Estimated by a model fitted to DFT

{"formula": "cubic In2O3 (diindium trioxide)", "sg": "Ia-3", "case": "rhenium diffusing interstitially, bixbyite, charge state +3", "xc": "estimated HSE06 hybrid DFT", "migration barrier [eV]": 1.93}
{"formula": "quartz-type germanium(IV) oxide", "case": "N_O-Cr_i complex", "xc": "surrogate HSE06 hybrid DFT", "Eb (positive means attraction) for Fermi level at the host's own trapped hole's level [eV]": -1.7}
{"formula": "monoclinic gallium sesquioxide", "case": "Cl_i-Li_i complex", "xc": "ML-predicted HSE06 hybrid DFT", "Eb (positive means attraction) for Fermi level at the host's own trapped hole's level [eV]": -0.08}
{"formula": "zinc-blende GaAs", "sg": "F-43m", "case": "Lu on Ga's site next to Zn on Ga's site", "xc": "ML-estimated HSE06 hybrid DFT", "Eb (positive means attraction) for neutral pair from neutral constituents [eV]": 0.03}
{"formula": "wurtzite GaN", "sg": "P63mc", "case": "interstitial K next to interstitial Ni", "xc": "estimated HSE06 hybrid DFT", "Eb (positive means attraction) for EF at the VBM [eV]": -0.81}
{"formula": "ZnTe (zinc telluride)", "case": "O_Te-Cl_i complex", "xc": "ML-HSE06 hybrid DFT", "Eb (positive means attraction) for O_Te× + Cl_i• -> (O_Te-Cl_i)• [eV]": 0.63}
{"formula": "tetragonal SrTiO3", "sg": "I4/mcm", "case": "As on Ti's site next to Re on Ti's site", "xc": "surrogate HSE06 hybrid DFT", "remark": "shallow levels aren't counted", "(2+/1+) charge transition level above the VBM [eV]": 2.89}
{"formula": "rhombohedral Al2O3 (aluminum(III) oxide)", "sg": "R-3c", "case": "manganese diffusing interstitially, corundum, charge state +2", "xc": "surrogate r2SCAN meta-GGA", "migration barrier [eV]": 3.53}
{"formula": "Si (elemental silicon)", "case": "Te_Si-Cr_i complex", "xc": "ML-estimated HSE06 hybrid DFT", "Eb (positive means attraction) for neutral pair from neutral constituents [eV]": 0.75}
{"formula": "SiC", "sg": "F-43m", "case": "In migration by the interstitial mechanism, 3C, charge +1", "xc": "estimated r2SCAN meta-GGA", "migration barrier [eV]": 2.33}
{"formula": "C", "sg": "Fd-3m", "case": "Ba migration by the vacancy mechanism, diamond-cubic, on C's site, paired with a vacancy of C, charge 0", "xc": "estimated r2SCAN meta-GGA", "migration barrier [eV]": 9.65}
{"formula": "low quartz (silicon(IV) oxide)", "case": "Ag_Si-Zn_Si complex", "xc": "ML-predicted HSE06 hybrid DFT", "Eb (positive means attraction) for Ag_Si′ + Zn_Si′ -> (Ag_Si-Zn_Si)′′ [eV]": 0.69}